Estimated by a model fitted to DFT

Within ML-HSE06, La substituting for B neighboring Si substituting for As in c-boron arsenide is found to have an E<sub>bind</sub> (isolated defects minus complex) for (La<sub>B</sub>-Si<sub>As</sub>)<sup>0</sup> formed from La<sub>B</sub><sup>0</sup> + Si<sub>As</sub><sup>-1</sup> + h⁺ of 0.38 eV.